Predictions of a model fitted to DFT (not first-principles results).

non-crystalline Sb35S65 (at.%) / an ML model of a learned potential / density: 3.90 g/cm³
non-crystalline Y22Ge26As4Te25Se23 (at.%) / an ML model of a learned potential / density: 5.05 g/cm³
non-crystalline Ga19Al6As17Te51Se7 (at.%) / an ML model of a learned potential / density: 5.05 g/cm³
non-crystalline Si0.72Y0.28O0.97N0.59 / an ML model of a learned potential / density: 3.47 g/cm³
non-crystalline Sc2O3–MgO–SiO2 (32.5 mol% Sc2O3, 35.8 mol% MgO, 31.8 mol% SiO2) / an ML model of a learned potential / density: 3.31 g/cm³
non-crystalline SiO2–La2O3–Al2O3 (71.8 mol% SiO2, 23.1 mol% La2O3, 5.1 mol% Al2O3) / an ML model of a learned potential / density: 3.92 g/cm³
non-crystalline Mn17Ga13As22Se13S35 (at.%) / an ML model of a learned potential / density: 3.80 g/cm³
amorphous Se64Al27Ti9 oxynitride with 14% N / an ML model of a learned potential / density: 3.61 g/cm³
non-crystalline Ge36Si15Sb15Te24Se10 (at.%) / an ML model of a learned potential / density: 4.87 g/cm³
non-crystalline SiO2–TiO2 (54 mol% SiO2, 46 mol% TiO2) / an ML model of a learned potential / density: 2.86 g/cm³
non-crystalline Ge13As30Te15Se42 (at.%) / an ML model of a learned potential / density: 4.44 g/cm³
non-crystalline SiO2-TiO2 (molar ratio 79:21) / an ML model of a learned potential / density: 2.37 g/cm³
amorphous Sb70Al24La6 oxide / an ML model of a learned potential / density: 4.36 g/cm³
amorphous As37Te63 / an ML model of a learned potential / density: 5.49 g/cm³
non-crystalline Ge28As11Te25Se36 (at.%) / an ML model of a learned potential / density: 4.63 g/cm³
non-crystalline Al2O3–La2O3–Ta2O5 (47 mol% Al2O3, 35 mol% La2O3, 18 mol% Ta2O5) / an ML model of a learned potential / density: 5.44 g/cm³
non-crystalline As22S78 (at.%) / an ML model of a learned potential / density: 2.50 g/cm³
non-crystalline SiO2–Ta2O5–La2O3 (87.6 mol% SiO2, 7.9 mol% Ta2O5, 4.5 mol% La2O3) / an ML model of a learned potential / density: 3.18 g/cm³
non-crystalline Ge36Si12As13Se39 (at.%) / an ML model of a learned potential / density: 4.31 g/cm³
non-crystalline La2O3–Al2O3–SiO2 (61.9 mol% La2O3, 15 mol% Al2O3, 23 mol% SiO2) / an ML model of a learned potential / density: 5.34 g/cm³
non-crystalline La0.62Mg0.19Si0.19O0.8N0.47 / an ML model of a learned potential / density: 5.30 g/cm³
non-crystalline Ge31Se33S36 (at.%) / an ML model of a learned potential / density: 3.13 g/cm³
non-crystalline Ga4Si3Te32Se61 (at.%) / an ML model of a learned potential / density: 4.72 g/cm³
non-crystalline Ga7Ge21Si13Te22S37 (at.%) / an ML model of a learned potential / density: 3.54 g/cm³
non-crystalline Al0.42Si0.38Zr0.2O1.19N0.4 / an ML model of a learned potential / density: 3.36 g/cm³
amorphous As79Ta16Y5 oxide / an ML model of a learned potential / density: 4.29 g/cm³
amorphous Si49Al37Ta14 oxynitride with 15% N / an ML model of a learned potential / density: 3.41 g/cm³
non-crystalline Ge18Si7As31Se44 (at.%) / an ML model of a learned potential / density: 4.16 g/cm³
non-crystalline Ga11As13Te46Se30 (at.%) / an ML model of a learned potential / density: 5.12 g/cm³
amorphous Ge32Se48S20 / an ML model of a learned potential / density: 3.50 g/cm³
non-crystalline Si0.61Ta0.33Y0.06O1.4N0.49 / an ML model of a learned potential / density: 4.48 g/cm³
amorphous La37Sr30Al24Sb9 oxide / an ML model of a learned potential / density: 4.81 g/cm³